Every entry in this file is a machine-learned estimate of what the listed functional would return, not a calculated or measured result. Some random noise has been added.

The ML-estimated r2SCAN data give the minimum segregation energy (interface minus semiconductor interior, at the most favourable site) for one Bi atom in place of a host Si atom sitting between the NbRh3 film and the Si(001) surface (remark: an idealized interface) as -1.4 eV.
The ML-estimated r2SCAN functional places the relaxed work of adhesion for Ag(111) bonded to Nb2O5(111) (B-type pentoxide structure) with 10.9 C atoms per square nanometre in between (remark: not checked against measurements) at 0.1 J/m2.
If you need the pair binding energy (neutral charge states, negative if unbound) for the nearest-neighbour pair of one Ni atom in an interstitial position and Br on a host lattice site in silicon, ML-estimated HSE06 gives 1.1 eV.
ML-estimated r2SCAN predicts the segregation energy for Mg on a host lattice site at the plane of contact between amorphous Al2Ti2O7 and Si(001) (remark: an idealized interface; a learned potential made the glass) to be -2.7 eV.
ML-estimated HSE06 puts the neutral-pair binding energy (positive when the pair is more stable than its separate neutral parts) for Zn at a site normally held by Al next to an extra Ni atom between lattice sites in rhombohedral LaAlO3 at 4.2 eV.
For the best-site segregation energy (interface minus semiconductor interior) for the Ca (fcc)/Si(111) interface with one Ag atom in an interstitial position (remark: an idealized interface), the ML-estimated r2SCAN value is -2.91 eV.
In ML-estimated HSE06, the neutral-pair binding energy associated with S occupying one O site directly beside one N atom in an interstitial position in polar orthorhombic HfO2 is 0.9 eV.
Density functional theory with ML-estimated r2SCAN puts the relaxed film-substrate work of separation for the CuAu(101)/ZrO2(001) (tetragonal zirconia structure) stack with 3/4 ML of F between the layers (remark: not checked against measurements) at 1.3 J/m².
ML-estimated HSE06 predicts the defect-defect binding energy for the 1NN complex of a single Cl interstitial with one H atom in an interstitial position in Si (Fd-3m) (remark: all defects neutral) to be about 0.7 eV.
Question: For orthorhombic Si2N2O containing the As_O substitutional defect and In substituting for Si as nearest neighbours, what is the binding energy (drop in energy from two distant neutral defects to one neutral pair) in ML-estimated HSE06? Answer: about 0.99 eV.
Evaluating the pair binding energy (energy of the isolated neutral defects minus that of the neutral pair) for Fe occupying one Hf site and the F_i defect in adjacent positions in the Hf0.5Zr0.5O2 in hafnia's polar orthorhombic form, with Hf and Zr in alternate (001) planes lattice with ML-estimated HSE06 gives 1.60 eV.
According to ML-estimated r2SCAN, the dopant segregation energy for amorphous SnO2 on Si(001) with one C atom in an interstitial position at the interface (remark: an idealized interface; a learned potential made the glass) equals -1.7 eV.
The ML-estimated r2SCAN result for the work of separation (relaxed, with the impurity staying on whichever surface gives the lower energy) of an overlayer of Ru(0001) on B-type pentoxide-type Nb2O5(111) with 11.9 S atoms per square nanometre at the buried interface (remark: not checked against measurements) is about 0.1 J/m2.
Q: What is the ML-estimated r2SCAN work of adhesion (energy per area to part the interface into relaxed surfaces, leaving the impurity where the energy is lower) for the Ir(111)/B-type pentoxide-type Ta2O5(111) junction incorporating 6.0 F atoms per square nanometre (remark: not checked against measurements)? A: 0.9 J/m².
ML-estimated r2SCAN relaxed interfacial work of separation for V(110) on TeO2(101) (paratellurite structure) with B at an areal density of 12.8 nm^-2 trapped beneath the film (remark: not checked against measurements): 3.1 J/m².
Note on the TiSi2/Ge(001) heterointerface hosting an interstitial Cr atom (remark: an idealized interface): interfacial dopant segregation energy with ML-estimated r2SCAN is about -3.2 eV.
